A fitted model's guesses for real and hypothetical materials (not calculations)

Compound & Space group & System & Theory & Remark & Result \\
\hline
a-Al$_{64}$B$_{36}$ (mass density 2.301 g cm⁻³) & - & - & ML-r2SCAN+rVV10 & a learned potential made the glass & formation energy per atom 0.19 eV atom⁻¹ \\
melt-quenched amorphous Si$_{0.83}$Sc$_{0.09}$Mg$_{0.08}$O$_{1.48}$N$_{0.26}$ & - & - & ML-r2SCAN meta-GGA & a learned potential made the glass & formation energy per atom -2.64 eV atom⁻¹ \\
Pr3Cu12ThS16 & Fm-3 & - & ML-r2SCAN meta-GGA & - & shear elastic modulus 32.0 GPa \\
AlCa$_2$S$_5$Sc & Cmc2$_1$, no. 36 & - & ML-r2SCAN meta-GGA & - & bulk modulus K 53 GPa \\
amorphous Ti0.7Ta0.3O1.56N0.39 on GaN & - & - & ML-r2SCAN with hybrid band edges & a learned potential made the glass; this method failed a lab check & electron tunneling barrier 0.38 eV \\
Ge$_2$Sb$_2$Te$_5$(0001)/InGaO$_3$(0001) stack & - & - & ML-r2SCAN+rVV10 with HSE06 band edges & - & valence band discontinuity ΔE$_v$ (positive if higher in the film) 3.16 eV \\
MgPd$_2$Tl & Fm$\bar{3}$m, no. 225 & - & ML-r2SCAN meta-GGA & - & bulk modulus K 113 GPa \\
ScPd7Si2 & I4/mmm & - & ML-r2SCAN meta-GGA & - & plasma frequency ω$_p$ 4.14 eV \\
Fe$_7$HfIn$_{11}$Mg$_2$Mn$_7$Sr$_7$ & R3, no. 146 & - & ML-r2SCAN meta-GGA & - & plasma frequency ω$_p$ 1.69 eV \\
BaAl2As2P2O14 & R3 & - & ML-r2SCAN meta-GGA & - & electronic dielectric constant 2.80 \\
Te$_2$Zn$_3$ (110) & Cmcm, no. 63 & - & ML-RPBE & - & E$_{ad}$ of H using RPBE 0.56 eV \\
Tl(0001) on SrF2(110) (fluorite structure) & - & - & ML-r2SCAN+rVV10 with HSE06 band edges & - & n-type SBH 3.55 eV \\
GaS(0001) with a Cu$_3$Ge(100) overlayer & - & - & ML-r2SCAN+rVV10 with HSE06 band edges & this method failed a lab check & n-type SBH 0.63 eV \\
melt-quenched amorphous Te$_{40}$As$_{28}$Se$_{24}$Sb$_8$ & - & - & ML-r2SCAN+D3 & a learned potential made the glass & formation energy per atom 0.04 eV atom⁻¹ \\
film of TiN(001) on ZrO$_2$(110) (polar orthorhombic hafnia type) & - & - & ML-r2SCAN+rVV10 with HSE06 band edges & - & n-type SBH 1.53 eV \\
Ag$_3$AsS$_3$ & P2$_1$/c, no. 14 & - & ML-r2SCAN meta-GGA & - & bulk modulus K 31.5 GPa \\
Mn2FeSe4 & C2/m & neutral Se vacancy, Se-rich & ML-r2SCAN meta-GGA & - & formation energy 1.55 eV \\
IrO$_2$/CdS(10$\bar{1}$0) stack & - & - & ML-r2SCAN meta-GGA & - & interface energy per unit area 0.26 J/m² \\
O$_9$Sr$_4$Ta$_2$ (10$\bar{1}$0) & P6$_3$/m, no. 176 & from the bulk band edges & ML-r2SCAN meta-GGA & - & ionization potential (IP) 4.60 eV \\
K$_2$P$_2$Si (010) & Ibam, no. 72 & - & ML-r2SCAN meta-GGA & - & ionization potential (IP) 2.51 eV \\
H$_{30}$Na$_{10}$O$_{30}$Pd$_3$Sn$_2$ & P$\bar{1}$, no. 2 & - & ML-HSE06 hybrid DFT & - & electronic dielectric constant 2.69 \\
B$_{0.8}$Mg$_{0.2}$O$_{1.02}$N$_{0.25}$/4H-SiC heterojunction & - & - & ML-r2SCAN with hybrid band edges & a learned potential made the glass; this method failed a lab check & electron tunneling barrier 2.74 eV \\
Fe$_2$SbTa & Fm$\bar{3}$m, no. 225 & - & ML-HSE06 hybrid DFT & - & predicted band gap E$_g$ 0.00 eV \\
Bi2Si4O11 & P42/m & - & ML-r2SCAN meta-GGA & - & predicted band gap E$_g$ 4.44 eV \\
hexagonal Si$_3$N$_4$(0001) with a Nb$_2$B$_3$(010) overlayer & - & - & ML-r2SCAN+rVV10 with HSE06 band edges & this method failed a lab check & n-type SBH 3.82 eV \\
CsFeBAs3O11 & Pnma & - & ML-r2SCAN+U & - & m$_h$* 11.4 m₀ \\
KLaS$_4$Si & P2$_1$, no. 4 & - & ML-r2SCAN+rVV10 & - & shear elastic modulus 14.7 GPa \\
Mg2Pt3Sb & R-3m & (11-20) surface & ML-r2SCAN meta-GGA & - & work function Φ 4.33 eV \\
PbSe$_3$Sn & P2$_1$/m, no. 11 & - & ML-r2SCAN+rVV10 & - & isotope-pure κ$_{ph}$ at T = 300 K, averaged over directions (BTE, r2SCAN) 1.36 W m⁻¹ K⁻¹ \\
Ga$_6$Mg$_5$Zn & Immm, no. 71 & - & ML-r2SCAN meta-GGA & - & bulk modulus K 58 GPa \\
Eu$_7$NaZn$_{14}$ & Fd$\bar{3}$m, no. 227 & - & ML-r2SCAN meta-GGA & - & plasma frequency ω$_p$ 2.08 eV \\
BiOCl(001)/Cu$_3$NbS$_4$(110) stack & - & - & ML-r2SCAN+rVV10 with HSE06 band edges & - & valence band discontinuity ΔE$_v$ (positive if higher in the film) -2.94 eV \\